Learned estimates of DFT results for possibly hypothetical materials (not simulated directly):

Formula  Functional  Remark  Result
junction between Ga<sub>0.5</sub>In<sub>0.5</sub>P and Al<sub>0.1875</sub>In<sub>0.8125</sub>P on InP(001)  ML-HSE06 + SOC  this method failed a lab check  CBM of In<sub>0.8125</sub>Al<sub>0.1875</sub>P relative to In<sub>0.5</sub>Ga<sub>0.5</sub>P 0.07 eV
junction between AlSb and GaSb<sub>0.8125</sub>P<sub>0.1875</sub> on InAs(110)  ML-HSE06 + SOC  this method failed a lab check  CBM of GaP<sub>0.1875</sub>Sb<sub>0.8125</sub> relative to AlSb -0.59 eV
junction between Mg<sub>0.6875</sub>Hg<sub>0.3125</sub>S and GaAs on GaAs(001)  ML-HSE06 + SOC  this method failed a lab check  CBM of GaAs relative to Hg<sub>0.3125</sub>Mg<sub>0.6875</sub>S 0.32 eV
junction between In<sub>0.8125</sub>Al<sub>0.125</sub>Ga<sub>0.0625</sub>As and In<sub>0.1875</sub>Al<sub>0.8125</sub>As<sub>0.125</sub>Sb<sub>0.875</sub> on InAs(001)  ML-HSE06 + SOC  this method failed a lab check  CBM of In<sub>0.1875</sub>Al<sub>0.8125</sub>As<sub>0.125</sub>Sb<sub>0.875</sub> relative to In<sub>0.8125</sub>Al<sub>0.125</sub>Ga<sub>0.0625</sub>As 1.23 eV
junction between In<sub>0.0625</sub>Ga<sub>0.9375</sub>P<sub>0.3125</sub>Sb<sub>0.6875</sub> and Ga<sub>0.5</sub>Al<sub>0.5</sub>Sb on InAs(110)  ML-HSE06 + SOC  this method failed a lab check  CBM of Al<sub>0.5</sub>Ga<sub>0.5</sub>Sb relative to In<sub>0.0625</sub>Ga<sub>0.9375</sub>P<sub>0.3125</sub>Sb<sub>0.6875</sub> 0.70 eV
junction between GaP<sub>0.1875</sub>As<sub>0.8125</sub> and InP on GaP(001)  ML-HSE06 + SOC  this method failed a lab check  CBM of InP relative to GaAs<sub>0.8125</sub>P<sub>0.1875</sub> -0.48 eV
junction between In<sub>0.125</sub>Ga<sub>0.875</sub>As<sub>0.1875</sub>Sb<sub>0.8125</sub> and In<sub>0.25</sub>Al<sub>0.1875</sub>Ga<sub>0.5625</sub>As<sub>0.25</sub>Sb<sub>0.75</sub> on GaSb(110)  ML-HSE06 + SOC  this method failed a lab check  CBM of In<sub>0.25</sub>Al<sub>0.1875</sub>Ga<sub>0.5625</sub>As<sub>0.25</sub>Sb<sub>0.75</sub> relative to In<sub>0.125</sub>Ga<sub>0.875</sub>As<sub>0.1875</sub>Sb<sub>0.8125</sub> 0.15 eV
junction between In<sub>0.6875</sub>Ga<sub>0.3125</sub>As<sub>0.5</sub>P<sub>0.5</sub> and Al<sub>0.875</sub>Ga<sub>0.125</sub>As<sub>0.8125</sub>P<sub>0.1875</sub> on In<sub>0.125</sub>Ga<sub>0.875</sub>As(110)  ML-HSE06 + SOC  this method failed a lab check  CBM of Al<sub>0.875</sub>Ga<sub>0.125</sub>As<sub>0.8125</sub>P<sub>0.1875</sub> relative to In<sub>0.6875</sub>Ga<sub>0.3125</sub>As<sub>0.5</sub>P<sub>0.5</sub> 0.40 eV
junction between GaAs and InP<sub>0.875</sub>As<sub>0.125</sub> on In<sub>0.125</sub>Ga<sub>0.875</sub>As(001)  ML-HSE06 + SOC  this method failed a lab check  CBM of InAs<sub>0.125</sub>P<sub>0.875</sub> relative to GaAs -0.14 eV
junction between GaAs and GaP on In<sub>0.125</sub>Al<sub>0.875</sub>As(001)  ML-HSE06 + SOC  this method failed a lab check  CBM of GaP relative to GaAs 0.04 eV
In0.4375Ga0.5625As/GaP0.25Sb0.75 on GaSb(001)  ML-HSE06 + SOC  this method failed a lab check  CBM of GaP<sub>0.25</sub>Sb<sub>0.75</sub> relative to In<sub>0.4375</sub>Ga<sub>0.5625</sub>As 0.60 eV
ZnS0.5Te0.5/In0.3125Al0.6875As0.875P0.125 on GaAs(001)  ML-HSE06 + SOC  this method failed a lab check  CBM of In<sub>0.3125</sub>Al<sub>0.6875</sub>As<sub>0.875</sub>P<sub>0.125</sub> relative to ZnS<sub>0.5</sub>Te<sub>0.5</sub> -0.19 eV
junction between In<sub>0.75</sub>Ga<sub>0.25</sub>As<sub>0.8125</sub>Sb<sub>0.1875</sub> and Ga<sub>0.25</sub>Al<sub>0.75</sub>Sb on GaSb(110)  ML-HSE06 + SOC  this method failed a lab check  CBM of Al<sub>0.75</sub>Ga<sub>0.25</sub>Sb relative to In<sub>0.75</sub>Ga<sub>0.25</sub>As<sub>0.8125</sub>Sb<sub>0.1875</sub> 1.37 eV
In0.1875Ga0.8125As/Al0.125Ga0.875As0.125P0.875 on In0.375Al0.625As(001)  ML-HSE06 + SOC  this method failed a lab check  CBM of Al<sub>0.125</sub>Ga<sub>0.875</sub>As<sub>0.125</sub>P<sub>0.875</sub> relative to In<sub>0.1875</sub>Ga<sub>0.8125</sub>As 0.30 eV
GaN/In0.1875Al0.5Ga0.3125N on Al0.625Ga0.375N(0001)  ML-HSE06 + SOC  this method failed a lab check  CBM of In<sub>0.1875</sub>Al<sub>0.5</sub>Ga<sub>0.3125</sub>N relative to GaN -0.04 eV
junction between Ga<sub>0.125</sub>In<sub>0.875</sub>P and Al<sub>0.8125</sub>In<sub>0.1875</sub>P on ZnS<sub>0.4375</sub>Te<sub>0.5625</sub>(001)  ML-HSE06 + SOC  this method failed a lab check  CBM of In<sub>0.1875</sub>Al<sub>0.8125</sub>P relative to In<sub>0.875</sub>Ga<sub>0.125</sub>P 0.09 eV